Within ML-r²SCANh, Ba5Pu2Hf6V3O29 (space group P2) is found to have a static εr of 21.8. ZnIrTb₂ (space group No. 11) was studied in ML-r2SCAN, where its formation enthalpy equals -0.72 eV per atom. Within ML-r2SCAN, a neutral Au vacancy in LuAu2In (space group Fm-3m) (Au-rich) is found to have a formation enthalpy of 0.80 eV. a GaAs₁₋ₓSbₓ (x = 0.875)/AlAs₁₋ₓSbₓ (x = 0.4375) heterostructure grown on GaP₀.₇₅Sb₀.₂₅(001) was studied in ML-HSE06 with spin–orbit coupling (remark: this method failed a lab check), where its band offset CBM(second layer) − CBM(first layer) equals -0.21 eV. bilayer CoSb2O3Br2 was studied in ML-r²SCAN+rVV10 (remark: this method failed a lab check), where its work of adhesion (Wad) equals 0.251 J m-2. Within ML-HSE06, ThLiIO₆ (space group No. 4) is found to have an ε∞ of 3.59. V_{N}⁰ in Sc₃Zr₃N₄O₂ (space group No. 11) (N-rich growth conditions) was studied in ML-r2SCAN, where its formation enthalpy equals 4.15 eV. Within ML-r²SCAN+D3, amorphous Ge₀.₄S₀.₃₉Ga₀.₂₁ (remark: a learned potential made the glass) is found to have an estimated Eg excluding tail states of 1.56 eV. Within ML-r2SCAN, the (021) surface of Lu8Sc7RhO24 (space group P-1) is found to have an ionization potential (IP) of 5.09 eV. Pt₃Mo₂CuCa₂ (space group No. 71) was studied in ML-r2SCAN, where its formation enthalpy equals -0.48 eV per atom. The (121) surface plane of MoZrSc₂As₄ (space group No. 13) was studied in ML-r2SCAN, where its work function equals 4.14 eV. P42/mnm CrO2(100) on Fm-3m NaF(100) was studied in ML-r²SCAN+rVV10 (remark: this method failed a lab check), where its ideal work of separation (W_sep) equals 0.34 J m-2. Within ML-r²SCAN+rVV10, Ru(0001) on Ti2N(110) (anti-rutile structure) (remark: this method failed a lab check) is found to have a separation work of 4.14 J m-2. Within ML-r²SCAN with HSE06 band edges, Ge_{P} in CaSi₂O₂P₂ (space group No. 60) (remark: further charges may be stable) is found to have a (+/0) donor level above the valence band of 0.55 eV. Within ML-r²SCAN+rVV10, the (0001) surface plane of ZrSe (space group No. 187) is found to have a surface formation energy of 1.78 J m-2. Ga at infinite dilution in Ge (germanium) (space group No. 225) was studied in ML-r2SCAN, where its solution energy relative to the elemental solute equals 0.27 eV. Within ML-r²SCAN+U and HSE06, MnCuNa₂O₄ (space group No. 10) is found to have a static εr of 11.2. The (101) surface plane of SrO₂ (strontium dioxide) (space group No. 62) was studied in ML-r²SCAN+rVV10, where its surface formation energy equals 0.77 J m-2. PtRb₂O₂ (space group No. 139) was studied in ML-r2SCAN, where its shear modulus of elasticity equals 12.9 GPa. Within ML-r²SCAN on a learned potential's paths, B migration by the vacancy mechanism in TiB (space group Cmcm) (path: the easiest) is found to have a migration energy ΔEm of 1.48 eV. Within ML-r²SCAN with HSE06's shift, amorphous Ta₀.₃₅Ba₀.₃₃Al₀.₃₂Ox (remark: a learned potential made the glass; this method failed a lab check) is found to have an estimated optical band gap (Tauc) of 5.33 eV. Within ML-r2SCAN, Sr3Li7Al2Sn2W3 (space group I4mm) is found to have a B0 of 39.1 GPa. Within ML-r²SCAN+rVV10, NaI (100) (Fm3̄m) on top of GaP (110) (F4̄3m) (remark: this method failed a lab check) is found to have an ideal work of separation (W_sep) of 0.22 J m-2. UCrNi4Ag4 (space group Pnnm) was studied in ML-r2SCAN, where its estimated electronic band gap equals 0.00 eV.